Estimated by a model fitted to DFT

With ML-r2SCAN+rVV10, we obtain for TiC(100) on a HgIn(10-14) substrate a work of separation of 1.29 J/m².
Calculations on WN(0001) on a PbZrO₃(011) substrate with ML-r2SCAN+rVV10 (remark: this method failed a lab check: work of separation) yield a work of separation of 2.27 J/m².
With ML-r2SCAN+rVV10, we obtain for In(001) on a CoF₂(110) substrate (remark: this method failed a lab check: work of separation) a work of separation of 0.61 J/m².
Calculations on Im-3m Ir3Ge7(110) on Fd-3m LaMg2(110) with ML-r2SCAN+rVV10 yield a work of separation of 2.72 J/m².
Calculations on bcc W(111) on a Pd(110) substrate with ML-r2SCAN+rVV10 yield a work of separation of 5.59 J/m².
With ML-r2SCAN+rVV10, we obtain for Pt₆Si₅(001) on a TaB₂(0001) substrate a work of separation of 4.4 J/m².
With ML-r2SCAN+rVV10, we obtain for Gd₂BiO₂(101) on an InN(10-10) substrate (remark: this method failed a lab check: work of separation) a work of separation of 1.28 J/m².
Calculations on I4/mcm CoSn2(110) on P-3m1 CaI2(0001) with ML-r2SCAN+rVV10 (remark: this method failed a lab check: work of separation) yield a work of separation of 0.26 J/m².
Calculations on NiSb₂(010) on a TiSi₂(021) [Cmcm] substrate with ML-r2SCAN+rVV10 yield a work of separation of 1.57 J/m².
Calculations on PrHg(110) on a BaSiN₂(010) substrate with ML-r2SCAN+rVV10 (remark: this method failed a lab check: work of separation) yield a work of separation of 0.64 J/m².
With ML-r2SCAN+rVV10, we obtain for Co₂FeAl(100) on a WSe₂(0001) substrate (remark: this method failed a lab check: work of separation) a work of separation of 1.58 J/m².
With ML-r2SCAN+rVV10, we obtain for Au(111) on a CaPdF₆(01-12) substrate (remark: this method failed a lab check: work of separation) a work of separation of 0.64 J/m².
Calculations on Nb₂C(201) on a Pm(0001) substrate with ML-r2SCAN+rVV10 yield a work of separation of 3.18 J/m².
Calculations on ScRh₃(111) on a SnO₂(101) substrate with ML-r2SCAN+rVV10 (remark: this method failed a lab check: work of separation) yield a work of separation of 2.78 J/m².
With ML-r2SCAN+rVV10, we obtain for Fe(110)/MoSi-terminated Mo₃Si(001) (A15 structure) (remark: this method has passed no lab check, and failed one on pairs that react) a work of separation of 4.52 J/m².
With ML-r2SCAN+rVV10, we obtain for ZrNi₃(0001) on an Au(110) substrate a work of separation of 3.16 J/m².
With ML-r2SCAN+rVV10, we obtain for Pd₂Ge(11-21) on a Nb₂O₅(100) substrate (remark: this method failed a lab check: work of separation) a work of separation of 0.96 J/m².
Calculations on Fe(110) on a ZrS₂(0001) substrate with ML-r2SCAN+rVV10 (remark: this method failed a lab check: work of separation) yield a work of separation of 1.66 J/m².
Calculations on CuPd(110)/TiSi₂(001) (C49 structure) with ML-r2SCAN+rVV10 (remark: this method has passed no lab check, and failed one on pairs that react) yield a work of separation of 3.7 J/m².
Calculations on Er(10-10) on a FeB(110) substrate with ML-r2SCAN+rVV10 yield a work of separation of 3.52 J/m².
With ML-r2SCAN+rVV10, we obtain for P4/mmm MnAl(201) on Fm-3m Cu(111) a work of separation of 2.81 J/m².
With ML-r2SCAN+rVV10, we obtain for LiC(101) on a Ca₃AsN(100) substrate a work of separation of 1.14 J/m².
Calculations on P6/mmm ThNi2(0001) on Pnnm Zr2Se(010) with ML-r2SCAN+rVV10 yield a work of separation of 3.49 J/m².
With ML-r2SCAN+rVV10, we obtain for I-42d AgInTe2(001) on P4/nmm NdOCl(001) a work of separation of 0.21 J/m².